Machine-learning estimates, not calculations

compound, system, method, binding energy (positive if they attract) (Fermi level at the valence band's top) [eV]
4H-carborundum, defect pair of Se incorporated on the Si sublattice and interstitial Ni, surrogate HSE06, -1.01